Estimates, from a fitted model

CaV0.3Pt0.7S3, ML-estimated highest optical phonon frequency: 412 cm-1 (RT)
Per our discussion, Pd3Sb has an ML-estimated highest zone-center phonon frequency of 210 cm⁻¹.